# Neural-network predictions for known or invented materials

[ML-r²SCAN+rVV10] PaLi2K2Se4 (C2/m), for T = 300 K: isotopically pure lattice thermal conductivity = 2.13 W/(m K)
[ML-r2SCAN meta-GGA] CaHCl (P4/nmm), at 300 K: isotopically pure lattice thermal conductivity = 4.9 W/(m K)
[ML-r2SCAN meta-GGA] CdZn3S4 (P-43m): mean lattice thermal conductivity with one isotope of each element at 300 K by the Boltzmann equation in r2SCAN = 15.5 W/(m K)
[ML-r2SCAN meta-GGA] orthorhombic ScGdO3, for T = 300 K: isotopically pure lattice thermal conductivity = 4.2 W/(m K)
[ML-r2SCAN meta-GGA] CaRb2As4O13 (C2/c): mean lattice thermal conductivity with one isotope of each element at 300 K by the Boltzmann equation in r2SCAN = 0.75 W/(m K)
[ML-r2SCAN meta-GGA] PtSi15O32 (C2), at 300 K: isotopically pure lattice thermal conductivity = 3.9 W/(m K)
[ML-r²SCAN+rVV10] BiGa8Sb7 (F-43m), for T = 300 K: isotopically pure lattice thermal conductivity = 20.9 W/(m K)
[ML-r2SCAN meta-GGA] SrTi4O9 (P21), at 300 K: isotopically pure lattice thermal conductivity = 1.95 W/(m K)
[ML-r2SCAN meta-GGA] C7H8CdN4O5S (P-1): mean lattice thermal conductivity with one isotope of each element at 300 K by the Boltzmann equation in r2SCAN = 1.34 W/(m K)
[ML-r²SCAN+U] Zn2CoSe2O6Cl2 (Pnnm), for T = 300 K: isotopically pure lattice thermal conductivity = 1.77 W/(m K)
[ML-r²SCAN+rVV10] Tl3LiS2 (C2/m), for T = 300 K: isotopically pure lattice thermal conductivity = 0.50 W/(m K)
[ML-r²SCAN+rVV10] NiNdCl (P-3m1): mean lattice thermal conductivity with one isotope of each element at 300 K by the Boltzmann equation in r2SCAN = 4.0 W/(m K)